| formula | method | remark | εs |
|---|---|---|---|
| melt-quenched amorphous SiO2-La2O3-MgO (molar ratio 74:15.6:10.4) | ML-DFT-r2SCAN | a learned potential made the glass | 9.5 |
| melt-quenched amorphous WO3-In2O3-Al2O3 (molar ratio 72.6:16.6:10.8) | ML-DFT-r2SCAN | a learned potential made the glass | 9.9 |
| amorphous Al65Si29B6 oxide | ML-DFT-r2SCAN | a learned potential made the glass | 6.66 |
| melt-quenched amorphous Si0.52Zr0.48O0.84N0.77 | ML-DFT-r2SCAN | a learned potential made the glass | 15.8 |
| melt-quenched amorphous Ge42Te27Se24Sb7 | ML-DFT-r2SCAN | a learned potential made the glass | 28.1 |
| amorphous Ir oxide | ML-DFT-r2SCAN | a learned potential made the glass | 14.3 |
| melt-quenched amorphous HfO2-Y2O3-Ta2O5 (molar ratio 63:26:11) | ML-DFT-r2SCAN | a learned potential made the glass | 19.7 |
| melt-quenched amorphous TeO2-Bi2O3-Nb2O5 (molar ratio 81.7:10.1:8.3) | ML-DFT-r2SCAN | a learned potential made the glass | 25.4 |
| melt-quenched amorphous SiO2-HfO2-ZrO2-SrO (molar ratio 60:21:11:8) | ML-DFT-r2SCAN | a learned potential made the glass | 8.0 |
| melt-quenched amorphous Se44Te39Ge17 | ML-DFT-r2SCAN | a learned potential made the glass | 15.3 |
| melt-quenched amorphous Zr91O9 (mass density 2.470 g cm⁻³) | ML-DFT-r2SCAN | a learned potential made the glass | 17.4 |
| melt-quenched amorphous ZrO2-PbO-TiO2 (molar ratio 56:34:10) | ML-DFT-r2SCAN | a learned potential made the glass | 23.3 |
| amorphous Hf49Al33Si18 oxynitride with 50% N | ML-DFT-r2SCAN | a learned potential made the glass | 16.1 |
| melt-quenched amorphous In2O3-Ga2O3-GeO2 (molar ratio 49.1:29.5:21.4) | ML-DFT-r2SCAN | a learned potential made the glass | 13.8 |
| melt-quenched amorphous In2O3-WO3-SnO2-Ga2O3 (molar ratio 36.7:40.3:15.8:7.2) | ML-DFT-r2SCAN | a learned potential made the glass | 14.6 |
| melt-quenched amorphous In2O3-ZnO-HfO2-SnO2 (molar ratio 36.1:29.9:25.9:8.2) | ML-DFT-r2SCAN | a learned potential made the glass | 16.6 |
| amorphous La47Bi25Nb16Si12 oxide | ML-DFT-r2SCAN | a learned potential made the glass | 22.0 |
| melt-quenched amorphous WO3-SnO2 (molar ratio 83:17) | ML-DFT-r2SCAN | a learned potential made the glass | 10.9 |
| melt-quenched amorphous WO3-TiO2-SrO (molar ratio 64:32:4) | ML-DFT-r2SCAN | a learned potential made the glass | 14.2 |
| melt-quenched amorphous Si0.83Al0.09Ca0.08O1.08N0.53 | ML-DFT-r2SCAN | a learned potential made the glass | 6.45 |
| amorphous Ti63Zr20Ta12Si5 oxide | ML-DFT-r2SCAN | a learned potential made the glass | 25.2 |
| melt-quenched amorphous Al2O3-SiO2-ZrO2 (molar ratio 26.6:49.4:24.1) | ML-DFT-r2SCAN | a learned potential made the glass | 8.1 |
| melt-quenched amorphous SnO2-In2O3-SrO-MgO (molar ratio 42.9:19:25:13.1) | ML-DFT-r2SCAN | a learned potential made the glass | 14.3 |
| melt-quenched amorphous Ga2O3-SiO2-BaO (molar ratio 37:58.9:4.1) | ML-DFT-r2SCAN | a learned potential made the glass | 7.37 |